Estimates, from a fitted model

For each compound: ML-estimated band gap [eV]; ML-estimated hardness [GPa]
Bi2SCl2O11 | 4.42 1.52
Cd0.97Fe0.03O | 2.45 3.91
Rb9Ga13S24 | 3.42 1.65
CeI0.0001Cl0.0041O2 | 3.28 8.6
TbGaO3 | 5.03 12.0
SrAl2La2O7 | 5.14 11.3
ZrNiGeSe4 | 0.76 3.24
CdIO | 2.67 1.54
Sr5Sc8Co4O21 | 2.53 9.2
Rb2AlCl5O20 (P-1) | 7.87 1.33
Dy2NiSe4 | 0.78 3.07
C10F9ClMn | 3.40 1.99
Cu3NbS3.81Se0.19 | 2.54 3.38
Cs3P0.97V0.03W3O13 | 3.21 4.13
GeS0.4Se0.6 | 1.33 1.29
Eu2Mn0.9Zn0.1Ge2S6O | 2.44 2.70
AsAgO2 | 2.87 1.63
K8Ga2GeO9 | 3.92 2.59
Cs0.96Tl0.04ScSe2O6 (Pnma, orthorhombic) | 5.02 2.80
Cs2Zn3Se4 | 3.19 1.27
(NH4)2SnBr6 | 2.87 0.74
Ta1.05Bi5.95S5F11 | 2.34 1.78
SbTeBr | 1.35 0.78
Hg2InAgS4 | 1.10 1.04